SrGaPaO5 in P21; ML-r2SCAN+rVV10; volume: 14.8 Å3/atom
HfZr3Cu2I2 in P21/m; ML-r2SCAN meta-GGA; volume: 23.5 Å3/atom
Ti4VN4 in I4/m; ML-r2SCAN meta-GGA; volume: 10.3 Å3/atom
Sn6As3NO12 in C2/c; ML-r2SCAN+rVV10; volume: 16.5 Å3/atom
UMoO6 in P-1; ML-r2SCAN meta-GGA; volume: 15.9 Å3/atom
W2Re2O13 in C2; ML-r2SCAN+U; volume: 14.7 Å3/atom
La2SnO in P21/c; ML-r2SCAN meta-GGA; volume: 28.2 Å3/atom
CaPd2Sb in Pnma; ML-r2SCAN meta-GGA; volume: 20.6 Å3/atom
Sc3Cu9Ag3SbRh4 in I4mm; ML-r2SCAN meta-GGA; volume: 14.4 Å3/atom
AcCoPO6 in P312; ML-r2SCAN+U; volume: 12.0 Å3/atom
CuHg2GaTe4 in I-4; ML-r2SCANh; volume: 31.1 Å3/atom
Sc4Ta3C2S3O4 in R-3m; ML-r2SCAN+rVV10; volume: 13.4 Å3/atom
LaCu9Si4 in I4/mcm; ML-r2SCAN meta-GGA; volume: 13.5 Å3/atom
Ti4Al3B2P5 in R-3m; ML-r2SCAN meta-GGA; volume: 14.5 Å3/atom
In2GaAlS4 in I-4; ML-r2SCAN+rVV10; volume: 24.0 Å3/atom
YCu2NiAu2 in P63; ML-r2SCAN meta-GGA; volume: 16.0 Å3/atom